Estimates from a network trained on simulations for possibly hypothetical materials (not first-principles results)

Na5GeP3 [P21/c, #14], Te substituting for P (Te_P) / ML-r²SCAN+rVV10 with HSE06 band edges (remark: further charges may be stable) / E(+1/0) - E_VBM: 1.3 eV
BaSn3S4 [Pm], interstitial Sn / ML-DD-RSH-CAM (remark: further charges may be stable) / E(+1/0) - E_VBM: 0.9 eV
V2CaO6 [Pbcn, #60], Br substituting for O (Br_O) / ML-r²SCAN with HSE06 band edges (remark: further charges may be stable) / E(+1/0) - E_VBM: 2.6 eV
CdMg3K8Cl16 [P63mc, #186], interstitial Cl (Cl_i) / ML-DD-RSH-CAM (remark: further charges may be stable) / E(+1/0) - E_VBM: 2.9 eV
Li3NaGeO4 [I41/a, #88], O monovacancy (V_O) / ML-r²SCAN with HSE06 band edges (remark: further charges may be stable) / E(+1/0) - E_VBM: 2.4 eV
BeBN2 [Pna21], Be vacancy / ML-r²SCAN with HSE06 band edges (remark: further charges may be stable) / E(+1/0) - E_VBM: 0.9 eV
In2ZnSe2S2 [P1, #1], Ge substituting for Zn (Ge_Zn) / ML-r²SCAN+rVV10 with HSE06 band edges (remark: further charges may be stable) / E(+1/0) - E_VBM: 1.3 eV
V2Bi4O11 [P-1, #2], H in an interstitial position (H_i) / ML-r²SCAN with HSE06 band edges (remark: further charges may be stable) / E(+1/0) - E_VBM: 2.3 eV
K3BAs2 [C2/c], Si on B's site / ML-DD-RSH-CAM (remark: further charges may be stable) / E(+1/0) - E_VBM: 0.9 eV
Be3B8O6N6 [Pmm2, #25], interstitial B (B_i) / ML-DD-RSH-CAM (remark: further charges may be stable) / E(+1/0) - E_VBM: 4.4 eV
SiO2 [I-42d, #122], Pt substituting for O (Pt_O) / ML-r²SCAN with HSE06 band edges (remark: further charges may be stable) / E(+1/0) - E_VBM: 2.1 eV
MgCaBaP2 [Cmc21, #36], As substituting for Mg (As_Mg) / ML-r²SCAN with HSE06 band edges (remark: further charges may be stable) / E(+1/0) - E_VBM: 1.2 eV
IrRhHf2As2 [Pm, #6], Si substituting for As (Si_As) / ML-r²SCAN with HSE06 band edges (remark: further charges may be stable) / E(+1/0) - E_VBM: 0.0 eV
Ga2MgO4 [Imma, #74], Al substituting for Mg (Al_Mg) / ML-HSE06 (remark: further charges may be stable) / E(+1/0) - E_VBM: 4.6 eV
olivine-type Ca2SiSe4, Ti substituting for Si (Ti_Si) / ML-DD-RSH-CAM (remark: further charges may be stable) / E(+1/0) - E_VBM: 0.2 eV
Hf3SiO8 [P-1, #2], O monovacancy (V_O) / ML-r²SCAN with HSE06 band edges (remark: further charges may be stable) / E(+1/0) - E_VBM: 4.2 eV
SeO3 [C2/m], F on O's site / ML-HSE06 (remark: further charges may be stable) / E(+1/0) - E_VBM: 2.4 eV
SnGe11N16 [Pm], N on Sn's site / ML-HSE06 (remark: further charges may be stable) / E(+1/0) - E_VBM: 1.4 eV
SrH2 [Pnma, #62], Ca substituting for Sr (Ca_Sr) / ML-r²SCAN with HSE06 band edges (remark: further charges may be stable) / E(+1/0) - E_VBM: 0.6 eV
MgBa4Si2N6 [Fddd, #70], Nd substituting for Ba (Nd_Ba) / ML-r²SCAN with HSE06 band edges (remark: further charges may be stable; 4f levels left out) / E(+1/0) - E_VBM: 2.5 eV
AgVO3·H2O [Pnma, #62], N substituting for O (N_O) / ML-r²SCAN+rVV10 with HSE06 band edges (remark: further charges may be stable) / E(+1/0) - E_VBM: 0.8 eV
ReRb3Cs2O6 [C2/m, #12], interstitial O (O_i) / ML-HSE06 (remark: further charges may be stable) / E(+1/0) - E_VBM: 1.2 eV
CuMgP [Pnma, #62], Zn substituting for Cu (Zn_Cu) / ML-r²SCAN with HSE06 band edges (remark: further charges may be stable) / E(+1/0) - E_VBM: 0.5 eV
RbDyS2 [R-3m], Ba on Rb's site / ML-r²SCAN+rVV10 with HSE06 band edges (remark: further charges may be stable; 4f levels left out) / E(+1/0) - E_VBM: 3.1 eV
Ba3P6S6N8 [P-3, #147], N antisite on the S site (N_S) / ML-HSE06 (remark: further charges may be stable) / E(+1/0) - E_VBM: 0.3 eV
SiC [P63mc, #186], H in an interstitial position (H_i) / ML-HSE06 (remark: further charges may be stable) / E(+1/0) - E_VBM: 2.1 eV
K3Ca(PO4)2 [C2/m], Cl on O's site / ML-r²SCAN with HSE06 band edges (remark: further charges may be stable) / E(+1/0) - E_VBM: 1.6 eV
Lu2Ge2O7 [Fd-3m, #227], interstitial Lu (Lu_i) / ML-HSE06 (remark: further charges may be stable) / E(+1/0) - E_VBM: 5.1 eV
Zn3CuAsO5 [P1, #1], Al substituting for Zn (Al_Zn) / ML-DD-RSH-CAM (remark: further charges may be stable) / E(+1/0) - E_VBM: 2.6 eV
AlInAg2Se4 [I-4, #82], Mg substituting for In (Mg_In) / ML-DD-RSH-CAM (remark: further charges may be stable) / E(+1/0) - E_VBM: 0.0 eV
Ti2Ni2GaSb [I-42d], interstitial H / ML-r²SCAN with HSE06 band edges (remark: further charges may be stable) / E(+1/0) - E_VBM: 0.7 eV
Ga2Te3 [Cc, #9], interstitial Ga (Ga_i) / ML-DD-RSH-CAM (remark: further charges may be stable) / E(+1/0) - E_VBM: 1.5 eV